Output of a DFT surrogate (not simulated directly).

intermetallic LaZnGa3 (space group I4mm)
functional: ML-r2SCAN
bulk over shear modulus: 1.80